Estimates from a network trained on simulations for possibly hypothetical materials (not simulated directly).

BaCd<sub>4</sub>Ga<sub>4</sub>Sc (space group P4/mmm, tetragonal)
functional: ML-r2SCAN
reflectance (dip in reflectance): 58.1 %

AuNiPd<sub>4</sub> (space group Pmmm, orthorhombic)
functional: ML-r2SCAN
reflectance (dip in reflectance): 58.9 %

Ca<sub>6</sub>PdZn<sub>5</sub> (space group Cmmm, orthorhombic)
functional: ML-r2SCAN
reflectance (dip in reflectance): 43.7 %

Cu<sub>2</sub>GeRh (space group Fm-3m, cubic)
functional: ML-r2SCAN
reflectance (dip in reflectance): 40.0 %

Ho<sub>9</sub>Rh<sub>2</sub>Ta<sub>4</sub>Tb<sub>3</sub> (space group C2/m, monoclinic)
functional: ML-r2SCAN
reflectance (dip in reflectance): 49.2 %

Cu<sub>2</sub>GeSi<sub>2</sub>Sn<sub>3</sub>Zn<sub>2</sub> (space group R3, rhombohedral)
functional: ML-r2SCAN
reflectance (dip in reflectance): 56.2 %

SbSc<sub>4</sub>Se<sub>2</sub>Te (space group P2/m, monoclinic)
functional: ML-r2SCAN
reflectance (dip in reflectance): 28.3 %

AuC<sub>2</sub>CuTi<sub>4</sub> (space group P-6m2, hexagonal)
functional: ML-r2SCAN
reflectance (dip in reflectance): 40.9 %

PdPtScZn (space group Fm-3m, cubic)
functional: ML-r2SCAN
reflectance (dip in reflectance): 32.3 %

CuIn<sub>3</sub>Y<sub>2</sub> (space group P3m1, trigonal)
functional: ML-r2SCAN
reflectance (dip in reflectance): 46.5 %

AgPdScY (space group P4/mmm, tetragonal)
functional: ML-r2SCAN
reflectance (dip in reflectance): 25.2 %

Ga<sub>2</sub>PdSrZn (space group I-4m2, tetragonal)
functional: ML-r2SCAN
reflectance (dip in reflectance): 51.7 %

Fe<sub>7</sub>Ge<sub>30</sub>Ni<sub>7</sub>Sc (space group P-62m, hexagonal)
functional: ML-r2SCAN
reflectance (dip in reflectance): 55.5 %

In<sub>4</sub>Pt<sub>2</sub>Sn<sub>3</sub> (space group P-3m1, trigonal)
functional: ML-r2SCAN
reflectance (dip in reflectance): 63.4 %

Al4V2Cr2CuAg (space group R-3m)
functional: ML-r2SCAN
reflectance (dip in reflectance): 49.0 %

As<sub>3</sub>CaPt<sub>4</sub>Sr<sub>2</sub> (space group P-4m2, tetragonal)
functional: ML-r2SCAN
reflectance (dip in reflectance): 36.4 %